Formula	Symmetry	System	Theory	Median speed (heat carriers) [km/s]
Ba<sub>2</sub>CN<sub>2</sub>F<sub>2</sub>	P-3m1, #164	300 K	ML-DFT (r2SCAN)	2.06
Al2MgSiTe3As6	Cmcm	T = 300 K	ML-r2SCAN+rVV10	1.82
Cr2CdSrO8	#161	T = 300 K	ML-DFT (r2SCAN)	2.00
Al<sub>4</sub>MgSiAs<sub>10</sub>P<sub>7</sub>	P-42<sub>1</sub>m, #113	300 K	ML-r2SCAN+rVV10	2.62
Al2In3GaP6	Cmcm	at 300 K	ML-r2SCAN+rVV10	2.59
Pr<sub>3</sub>Si<sub>2</sub>O<sub>8</sub>Cl	P-3m1, #164	300 K	ML-DFT (r2SCAN)	2.69
EuCsKSbO<sub>5</sub>	P4/nmm, #129	300 K	ML-DFT (r2SCAN)	2.16
AlTeO<sub>4</sub>F	C2/c, #15	300 K	ML-DFT (r2SCAN)	3.44